ML estimates for known or invented materials

1. Zr3N4 (Pnma), interstitial N: an ML model of the study of a defect (r2SCAN, against HSE06's band edges) (remark: further charges may be stable) defect's formation energy in mid-gap, under the growth that favours it 3.5 eV
2. titanium gold carbide Ti3AuC (Cmcm): ML-r2SCAN, quasi-harmonic to first order mean linear thermal expansion at 300 K by r2SCAN 8 10⁻⁶/K
3. Ca-Pd compound CaPd2 (Imma): ML-DFT-r2SCAN (remark: without LO-TO splitting) top optical phonon 236 cm⁻¹
4. cobalt thorium selenide CoTh5Se4 (I4/m): ML-DFT-r2SCAN resistivity at 300 K 68 μΩ cm
5. Ru-Zn compound RuZn5 (Cmmm): ML-DFT-r2SCAN shear modulus 53 GPa
6. Zn2Si3Se7S (100) (P213): ML-r2SCAN+rVV10 surface energy 0.4 J/m²
7. Ba2Bi2O5 (P21/c), Zr on Bi's site: an ML model of the study of a defect (r2SCAN, against HSE06's band edges) (remark: further charges may be stable) defect's formation energy in mid-gap, under the growth that favours it 0.8 eV
8. Rb2LuRh2 (C2/m): ML-DFT-r2SCAN shear modulus 9 GPa
9. amorphous Hf28Sn16Se46S10: ML-r2SCAN+rVV10 (remark: a learned potential made the glass) Young's modulus 44 GPa
10. P-62m TaN(10-10) on R-3m ScAlCO(01-12): ML-r2SCAN+rVV10 with HSE06 band edges (remark: this method failed a lab check) electron barrier 0.6 eV
11. gallium bismuth antimonide Ga4Bi3Sb (P-43m): ML-r2SCAN+rVV10 energy of formation 0.0 eV per atom
12. Ca3TmMgGaTe2Se5 (Cmc21): ML-r2SCAN+rVV10 energy of formation -1.7 eV per atom